Surrogate-model predictions

| crystal | method | remark | ideal work of separation [J/m2] |
|---|---|---|---|
| Cmcm KCuO2(010) on R-3c GaF3(11-20) | estimated r²SCAN+rVV10 | - | 0.43 |
| Fm-3m Mg2Si (110)/Pa-3 ZnSe2 (110) interface | estimated r²SCAN+rVV10 | - | 1.64 |
| P3_221 SiO2 (01-11)/P-4m2 AlGaAs2 (112) [zincblende (110)] interface | estimated r²SCAN+rVV10 | - | 1.11 |
| Fm-3m Co2FeAl (110)/Cmcm HfSi2 (010) interface | estimated r²SCAN+rVV10 | - | 3.9 |
| Li3PO4 (010) covered by Mo (110) | estimated r²SCAN+rVV10 | this method failed a lab check: a work of adhesion's change between two substrates | 0.73 |
| Im-3m Nb (111)/P6_3/mcm Zr5Ge3 (0001) interface | estimated r²SCAN+rVV10 | - | 4.23 |
| Na(110) on LaGaO3(120) (orthorhombic perovskite structure) | estimated r²SCAN+rVV10 | this method failed a lab check: a work of adhesion's change between two substrates | 0.92 |
| Fm-3m Ag (100)/Cmce LaOS (201) interface | estimated r²SCAN+rVV10 | this method failed a lab check: work of separation | 0.79 |
| Cmcm NbB (010)/P4_2/mnm GeO2 (100) interface | estimated r²SCAN+rVV10 | this method failed a lab check: work of separation | 3.55 |
| I-4 ZnGa2Se4 (100)/Fm-3m MgS (100) interface | estimated r²SCAN+rVV10 | - | 0.19 |
| P63/mmc Tc(10-11) on R-3c Ga2O3(10-11) | estimated r²SCAN+rVV10 | this method failed a lab check: work of separation | 2.69 |
| Im-3m Cs (100)/R-3m NaRhO2 (10-14) interface | estimated r²SCAN+rVV10 | this method failed a lab check: work of separation | 0.63 |
| P6_3/mmc Pt2B (0001)/Fm-3m LaMg3 (111) interface | estimated r²SCAN+rVV10 | - | 3.32 |
| Pm-3m SmRh (111)/R-3c Ga2O3 (0001) interface | estimated r²SCAN+rVV10 | this method failed a lab check: work of separation | 3.29 |
| P6_3/mmc Zn (0001)/P4_12_12 SiO2 (001) interface | estimated r²SCAN+rVV10 | this method failed a lab check: work of separation | 1.11 |
| Fd-3m ZnAl2O4(100) on P4/nmm NdOCl(001) | estimated r²SCAN+rVV10 | - | 1.64 |
| P-62m Pd2Si(10-10) on Im-3m Fe(110) | estimated r²SCAN+rVV10 | - | 3.82 |
| P42/mnm ZnF2(100) on Pnma NdScO3(100) | estimated r²SCAN+rVV10 | - | 1.96 |
| P4/mbm Nb3Si2 (111)/I4/mmm In (101) interface | estimated r²SCAN+rVV10 | - | 2.56 |
| P63/mmc Nb2AlC(0001) on P6322 CaTa4O11(11-20) | estimated r²SCAN+rVV10 | this method failed a lab check: work of separation | 2.42 |
| YB6 (111) covered by Ga (010) | estimated r²SCAN+rVV10 | this method has passed no lab check, and failed one on pairs that react | 1.22 |
| P-3m1 SrMg2N2(0001) on R-3m RbTmS2(0001) | estimated r²SCAN+rVV10 | - | 0.2 |
| P6_3/mmc NiAs (10-10)/F-43m InP (110) interface | estimated r²SCAN+rVV10 | this method failed a lab check: work of separation | 0.95 |
| Fm-3m Ir(100) on P-43m Cu3TaS4(100) | estimated r²SCAN+rVV10 | this method failed a lab check: work of separation | 1.92 |
| Pm-3m HfIr3(111) on P-4m2 Ga2AsP(100) [zincblende (110)] | estimated r²SCAN+rVV10 | this method failed a lab check: work of separation | 2.91 |
| P4/mmm TiAl (101)/P-3m1 HfSe2 (0001) interface | estimated r²SCAN+rVV10 | this method failed a lab check: work of separation | 0.93 |
| Pm-3m TbMg (100)/P-3m1 AgScSe2 (10-14) interface | estimated r²SCAN+rVV10 | this method failed a lab check: work of separation | 2.21 |
| R-3m PtCoO2 (01-12)/Imm2 Cu2SnTe3 (010) interface | estimated r²SCAN+rVV10 | - | 1.22 |
| RuAl(110) on SiO2(100) (rutile structure) | estimated r²SCAN+rVV10 | this method failed a lab check: a work of adhesion's change between two substrates | 0.5 |
| I4/mmm Ba3In2O6 (001)/I-4 ZnGa2Te4 (100) interface | estimated r²SCAN+rVV10 | - | 0.32 |
| MgO (110) covered by Al3Sc (111) | estimated r²SCAN+rVV10 | this method failed a lab check: a work of adhesion's change between two substrates | 1.7 |
| Fm-3m TiC (100)/Cmcm TiSi2 (001) interface | estimated r²SCAN+rVV10 | - | 2.35 |